Properties predicted by machine learning for real and hypothetical materials (not first-principles results)

MoNb<sub>4</sub>N<sub>2</sub> (space group I4/mmm, #139), (101)-oriented surface
functional: an ML model of the study of adsorption in HSE06+D4 (starting from r2SCAN's structures)
HSE06+D4 adsorption energy of hydrogen: -1.24 eV

SnGaY (space group Cmcm, #63), (010)-oriented surface
functional: ML-RPBE
C adsorption energy (RPBE): 2.86 eV

MgAg<sub>2</sub>GeS<sub>4</sub> (space group I-42m, #121), (001)-oriented surface
functional: an ML model of the study of adsorption in HSE06+D4 (starting from r2SCAN's structures)
adsorption energy E<sub>ads</sub> of CO calculated using HSE06 with the D4 dispersion correction: -0.37 eV

Sr2AuAl (space group P21/m), (201) surface
functional: ML-BEEF-vdW, on RPBE's structures
BEEF-vdW nitrogen adsorption energy E<sub>ads</sub>: -1.18 eV

Pt<sub>2</sub>NbY (space group P4/mmm, #123), (001)-oriented surface
functional: an ML model of the study of adsorption in HSE06 (starting from r2SCAN's structures)
HSE06 ΔE<sub>ads</sub>(H): -0.69 eV

Mn<sub>16</sub>SiGe<sub>7</sub>Se<sub>48</sub> (space group P4mm, #99), (113)-oriented surface
functional: an ML model of the study of adsorption in HSE06+D4 (starting from r2SCAN's structures)
adsorption energy E<sub>ads</sub> of CO calculated using HSE06 with the D4 dispersion correction: -0.68 eV

AlCuAsTe (space group C2/m, #12), (001)-oriented surface
functional: ML-RPBE
OH adsorption energy (RPBE): 0.50 eV

boron phosphide (space group F-43m, #216), (110)-oriented surface
functional: ML-RPBE
S adsorption energy (RPBE): -0.60 eV

Zr<sub>2</sub>LaP<sub>3</sub> (space group Cmm2, #35), (112)-oriented surface
functional: ML-RPBE
H adsorption energy (RPBE): -0.46 eV

BeMgSi<sub>2</sub>P<sub>4</sub> (space group I-4, #82), (112)-oriented surface
functional: ML-r2SCAN meta-GGA
r²SCAN adsorption energy of H: -0.42 eV

Ni<sub>4</sub>Co<sub>3</sub>LiH<sub>2</sub>F<sub>3</sub> (space group P6<sub>3</sub>/mmc, #194), (10-12)-oriented surface
functional: ML-r2SCAN meta-GGA
DFT-r2SCAN OH adsorption energy: -0.68 eV

Pt<sub>8</sub>LaCa<sub>3</sub> (space group R3m, #160), (0001)-oriented surface
functional: ML-RPBE
C adsorption energy (RPBE): 2.21 eV

In<sub>4</sub>Fe<sub>3</sub>Si (space group R-3, #148), (10-10)-oriented surface
functional: ML-RPBE
O adsorption energy (RPBE): -0.13 eV

GaCo<sub>4</sub>Mn<sub>2</sub>Si (space group R-3m, #166), (10-11)-oriented surface
functional: an ML model of the study of adsorption in HSE06+D4 (starting from r2SCAN+rVV10's structures)
HSE06+D4 adsorption energy of sulfur: -2.77 eV

AlAgK<sub>2</sub>P<sub>2</sub> (space group Ibam, #72), (121)-oriented surface
functional: ML-r2SCAN meta-GGA
DFT-r2SCAN OH adsorption energy: -0.80 eV

FePtBa<sub>2</sub> (space group R3m, #160), (0001)-oriented surface
functional: ML-RPBE
H adsorption energy (RPBE): -0.35 eV

Rh<sub>15</sub>Mn<sub>4</sub>Sb (space group Cccm, #66), (041)-oriented surface
functional: ML-RPBE
H adsorption energy (RPBE): -0.48 eV

SnGa<sub>2</sub>BaO<sub>6</sub> (space group P-1, #2), (001)-oriented surface
functional: ML-r2SCAN meta-GGA
DFT-r2SCAN H<sub>2</sub>O adsorption energy: -0.73 eV

Na<sub>2</sub>GeTe<sub>3</sub> (space group Imm2, #44), (101)-oriented surface
functional: ML-BEEF-vdW, on RPBE's structures
BEEF-vdW oxygen adsorption energy E<sub>ads</sub>: 0.94 eV

Ti<sub>3</sub>Ge (space group P4<sub>2</sub>/n, #86), (110)-oriented surface
functional: ML-r2SCAN meta-GGA
DFT-r2SCAN H<sub>2</sub>O adsorption energy: -1.06 eV

Y<sub>4</sub>N<sub>2</sub>S (space group C2/m, #12), (001)-oriented surface
functional: an ML model of the study of adsorption in HSE06 (starting from r2SCAN's structures)
HSE06 ΔE<sub>ads</sub>(O): -3.38 eV

Th3AgAs2Se2 (space group P-3m1), (10-12) surface
functional: an ML model of the study of adsorption in HSE06 (starting from r2SCAN's structures)
HSE06 ΔE<sub>ads</sub>(O): -1.81 eV

TlFeB<sub>2</sub>Te<sub>6</sub> (space group P4/mmm, #123), (001)-oriented surface
functional: ML-RPBE
Cl adsorption energy (RPBE): 0.18 eV

OsWV<sub>2</sub> (space group Fm-3m, #225), (100)-oriented surface
functional: ML-RPBE
N adsorption energy (RPBE): -2.02 eV

RuRhGe2 (space group P21/c), (102) surface
functional: an ML model of the study of adsorption in HSE06+D4 (starting from r2SCAN's structures)
HSE06+D4 adsorption energy of hydrogen: -0.55 eV

Al<sub>9</sub>Pt<sub>4</sub>Y<sub>11</sub> (space group Cmmm, #65), (130)-oriented surface
functional: ML-r2SCAN meta-GGA
DFT-r2SCAN CH<sub>3</sub> adsorption energy: -0.24 eV

Y2C2Te (space group C2/m), (010) surface
functional: ML-RPBE
N adsorption energy (RPBE): -0.32 eV

Ti<sub>3</sub>Ru<sub>4</sub>Mo (space group I4/mmm, #139), (101)-oriented surface
functional: ML-r2SCAN meta-GGA
DFT-r2SCAN CO adsorption energy: -2.50 eV

La<sub>3</sub>Ni<sub>2</sub>H<sub>6</sub>Rh<sub>4</sub> (space group I-4, #82), (102)-oriented surface
functional: ML-RPBE
H adsorption energy (RPBE): -0.53 eV

C<sub>3</sub>SiO (space group Cmcm, #63), (130)-oriented surface
functional: ML-RPBE
H adsorption energy (RPBE): -0.44 eV

Bi<sub>2</sub>YLa<sub>2</sub>CaSb<sub>2</sub> (space group Pmmm, #47), (301)-oriented surface
functional: ML-r2SCAN meta-GGA
r²SCAN adsorption energy of H: -0.22 eV

PdK<sub>2</sub>C<sub>2</sub> (space group P-3m1, #164), (0001)-oriented surface
functional: ML-r2SCAN meta-GGA
r²SCAN adsorption energy of C: 4.35 eV